Estimates for ideal, clean interfaces

| compound | theory | remark | ideal work of separation [J m-2] |
|---|---|---|---|
| Pd3Sn(100)/Pt5Se4(001) junction | ML-estimated r2SCAN+rVV10 | - | 2.14 |
| Nb21S8(100)/Nb3Se4(11-20) junction | ML-estimated r2SCAN+rVV10 | - | 1.84 |
| NiS(11-20)/Ta5B6(010) junction | ML-estimated r2SCAN+rVV10 | - | 3.17 |
| Im-3m Na(100) on Fm-3m ScN(100) | ML-estimated r2SCAN+rVV10 | this method failed a lab check: work of separation | 0.5 |
| Ba2PbO4(110)/trigonal GeO2(10-10) junction | ML-estimated r2SCAN+rVV10 | - | 2.2 |
| LaMg3(110)/TiO2(101) [I41/amd] junction | ML-estimated r2SCAN+rVV10 | this method failed a lab check: work of separation | 1.62 |
| PdTe2(0001)/Co2Si(101) junction | ML-estimated r2SCAN+rVV10 | - | 2.28 |
| SrMg(100)/LiPd(10-10) junction | ML-estimated r2SCAN+rVV10 | - | 2.82 |
| PtGe(011)/ZrRh3(100) junction | ML-estimated r2SCAN+rVV10 | - | 3.36 |
| interface between Ce(111) and AlF3(11−20) | ML-estimated r2SCAN+rVV10 | this method failed a lab check: a work of adhesion's change between two substrates | 0.93 |
| interface between AgMg(110) and LiGaO2(010) | ML-estimated r2SCAN+rVV10 | this method failed a lab check: a work of adhesion's change between two substrates | 1.36 |
| P-62m Pd2Si(0001) on Pm-3m LaSn3(100) | ML-estimated r2SCAN+rVV10 | - | 2.26 |
| F-43m AlP(100) on R-3c AlF3(01-12) | ML-estimated r2SCAN+rVV10 | - | 0.62 |
| YNi2(110)/TmTl(110) junction | ML-estimated r2SCAN+rVV10 | - | 2.85 |
| P4/mbm YB4(001) on F-43m InP(110) | ML-estimated r2SCAN+rVV10 | this method failed a lab check: work of separation | 1.88 |
| Pm-3m TiIr3(110) on Pm-3m HfRu(110) | ML-estimated r2SCAN+rVV10 | - | 5.11 |